Estimates for ideal, clean interfaces

rhombohedral BaTiO3(11-20) with a chalcopyrite MgGeAs2(110) overlayer by ML-predicted r2SCAN+rVV10 => work of separation 1.19 J/m²
hexagonal LaSeF(10-10) with a cubic SiGe(110) overlayer by ML-predicted r2SCAN+rVV10 => work of separation 0.7 J/m²